Estimated by a model fitted to DFT

Mo3Ga(111) on top of KDyS2(0001) by ML-estimated r2SCAN+rVV10 (remark: this method failed a lab check: work of separation) → work of separation (WoS) 0.5 J/m²
Pt(110) on top of Mo2N(001) by ML-estimated r2SCAN+rVV10 → work of separation (WoS) 3.95 J/m²
Fd-3m HfMo2(100) on Fd-3m C(100) by ML-estimated r2SCAN+rVV10 (remark: this method failed a lab check: work of separation) → work of separation (WoS) 6.57 J/m²
Pm-3m CoGa(110) on Pnma Sn2S3(001) by ML-estimated r2SCAN+rVV10 (remark: this method failed a lab check: work of separation) → work of separation (WoS) 0.72 J/m²